CoSc2HfO6 (space group R3)
functional: ML-r²SCAN+U
in-plane (ab) electron effective mass: 20.7 m_0

Rb3La3US8 (space group R-3m)
functional: ML-r²SCAN+rVV10
in-plane (ab) electron effective mass: 4.1 m_0

Ca2CeO3Cl (space group P4/nmm)
functional: ML-r²SCAN
in-plane (ab) electron effective mass: 0.58 m_0

FrLaTaNbO7 (space group P4/mmm)
functional: ML-r²SCAN
in-plane (ab) electron effective mass: 0.40 m_0

Na4TlRh3O8 (space group R-3m)
functional: ML-r²SCAN
in-plane (ab) electron effective mass: 0.68 m_0

K4PbCl6 (space group R-3c)
functional: ML-r²SCAN
in-plane (ab) electron effective mass: 2.68 m_0

ordered BiSeBr0.5Cl0.5 (space group P3m1)
functional: ML-r²SCAN+rVV10
in-plane (ab) electron effective mass: 0.245 m_0

ordered PbZr0.6Ti0.4O3 (space group R3m)
functional: ML-r²SCAN
in-plane (ab) electron effective mass: 2.84 m_0

CsKSeO3 (space group P-3m1)
functional: ML-r²SCAN
in-plane (ab) electron effective mass: 1.44 m_0

LiNdSeS (space group R3m)
functional: ML-r²SCAN
in-plane (ab) electron effective mass: 0.46 m_0

Ba3FeB9O18 (space group P63/m)
functional: ML-r²SCAN
in-plane (ab) electron effective mass: 47 m_0

K2SrCa2AgBi3 (space group P-4)
functional: ML-r²SCAN+rVV10
in-plane (ab) electron effective mass: 0.203 m_0

AcCeH2Te2 (space group P-6m2)
functional: ML-r²SCAN
in-plane (ab) electron effective mass: 4.2 m_0

Ba3NbN3Cl2 (space group P63cm)
functional: ML-r²SCAN
in-plane (ab) electron effective mass: 1.49 m_0

K3TiCl4F2 (space group I4/mmm)
functional: ML-r²SCAN+U+rVV10
in-plane (ab) electron effective mass: 15.0 m_0

CsNaGdNbO5 (space group P4/nmm)
functional: ML-r²SCAN
in-plane (ab) electron effective mass: 0.78 m_0